Crystal & Space group & Method & Result \\
\hline
rhombohedral barium titanate (11-20)/columbite-type magnesium niobate (100) & - & ML-r²SCAN+rVV10 & interfacial dipole 1.08 eV \\
CoCuFe6 & No. 123 & ML-r²SCAN & v_l 5.92 km s⁻¹ \\
ILa2Pt4Si3 & No. 115 & ML-r²SCAN & Fermi velocity v_F (rms) 5.01 ×10⁵ m/s \\
V3Zr2Se2 & R-3m & ML-r²SCAN & reflectivity at the dip 46.8 % \\